Estimated by a model fitted to DFT

monoclinic HfO2 (P2_1/c, #14), diffusion of interstitial Y, charge state +1 by surrogate DFT (r2SCAN) → migration barrier 2.35 eV
4H-CSi (P6_3mc, #186), migration of the Ta_Si–v_Si pair, charge state +2 by ML-predicted DFT (r2SCAN) → migration barrier 5.38 eV